Rough figures, taken from calculations and perturbed at random

4H-SiC (P63mc), vacancy of Si next to interstitial F by approximate HSE06 hybrid DFT (remark: v_Si–F_i can rearrange into a lower defect) -> trap level E<sub>t</sub> − E<sub>v</sub> (2−/3−) 2.43 eV
wurtzite GaN (P63mc), Ca on Ga's site next to Sc on Ga's site by approximate HSE06 hybrid DFT -> trap level E<sub>t</sub> − E<sub>v</sub> (0/−) 0.57 eV
rutile GeO<sub>2</sub>, H-vacancy pair (H<sub>i</sub>–V<sub>Ge</sub>) by approximate HSE06 hybrid DFT (remark: the host may rearrange around v_Ge–H_i(+1); the host may rearrange around v_Ge–H_i(0); v_Ge–H_i can rearrange into a lower defect) -> trap level E<sub>t</sub> − E<sub>v</sub> (+/0) 1.03 eV
Si, O-In pair (O<sub>i</sub>–In<sub>Si</sub>) by approximate HSE06 hybrid DFT -> trap level E<sub>t</sub> − E<sub>v</sub> (+/0) 0.36 eV